Approximate values: calculated results with some random noise added.

The approximate hybrid DFT (HSE06) result for the valence band offset (Ge less Si) of the interface of germanium grown on (001) silicon is about 1.11 eV.
The table lists the approximate DFT (r2SCAN) valence band offset (Si0.5Ge0.5 less Ge) for the interface of Si0.5Ge0.5 on Ge(001) (remark: the alloy is an ordered stand-in) as about -0.3 eV.
In the case of the interface of germanium grown on (111) silicon, the valence band offset (Ge less Si) from approximate DFT (r2SCAN) is 0.87 eV.
Entry for the Al₀.₅Ga₀.₅As/GaAs(001) interface: approximate hybrid DFT (HSE06) valence band offset (Al0.5Ga0.5As less GaAs) = -0.22 eV.
The predicted valence band offset (Ge less Si) for the interface of Ge on Si(111), using approximate DFT (r2SCAN), is 0.9 eV.
The valence band offset (In0.5Ga0.5P less GaAs) obtained with approximate DFT (r2SCAN) for the In₀.₅Ga₀.₅P/GaAs(001) interface is -0.36 eV.
Checked the approximate DFT (r2SCAN) valence band offset (Al0.5Ga0.5As less GaAs) for the Al₀.₅Ga₀.₅As/GaAs(001) interface and got about -0.32 eV.
At the approximate DFT (r2SCAN) level, the valence band offset (In0.5Ga0.5As less InP) for the interface of In0.5Ga0.5As on InP(001) is 0.59 eV.
We consider the Al₀.₂₅Ga₀.₇₅As/GaAs(001) interface, for which the approximate DFT (r2SCAN) valence band offset (Al0.25Ga0.75As less GaAs) is -0.32 eV.
If approximate DFT (r2SCAN) is used for the Al₀.₂₅Ga₀.₇₅N/GaN(0001) interface, the resulting valence band offset (Al0.25Ga0.75N less GaN) is -0.12 eV.
For the Al₀.₅Ga₀.₅As/GaAs(001) interface, we find the approximate hybrid DFT (HSE06) valence band offset (Al0.5Ga0.5As less GaAs) to be about -0.2 eV.
[approximate DFT (r2SCAN)] The valence band offset (Si0.5Ge0.5 less Si) for the Si₀.₅Ge₀.₅-on-Si(111) heterojunction (remark: the alloy is an ordered stand-in) is 0.49 eV.
Checked the approximate hybrid DFT (HSE06) valence band offset (Al0.25Ga0.75N less GaN) for the Al₀.₂₅Ga₀.₇₅N/GaN(0001) interface and got about -0.17 eV.
System: the GaP-on-Si(001) heterojunction; functional: approximate DFT (r2SCAN); valence band offset (GaP less Si): -0.63 eV.
What does approximate DFT (r2SCAN) give for the valence band offset (Al0.25Ga0.75As less GaAs) of the Al₀.₂₅Ga₀.₇₅As/GaAs(001) interface? about -0.05 eV.
The approximate DFT (r2SCAN) valence band offset (In0.5Al0.5As less In0.5Ga0.5As) for the interface of In0.5Al0.5As on In0.5Ga0.5As(001) is -0.2 eV.
